SiGe (28.125% Ge)–SiGe (71.875% Ge) heterointerface, (001) orientation, at the in-plane lattice constant of Si
functional: ML-HSE06 + spin-orbit coupling
remark: this method failed a lab check
conduction band discontinuity ΔEc (positive if higher in Si0.28125Ge0.71875): 0.17 eV

In0.3125Al0.125Ga0.5625As–InP heterointerface, (001) orientation, at the in-plane lattice constant of InP
functional: ML-HSE06 + spin-orbit coupling
remark: this method failed a lab check
valence band discontinuity ΔEv (positive if higher in In0.3125Al0.125Ga0.5625As): 0.45 eV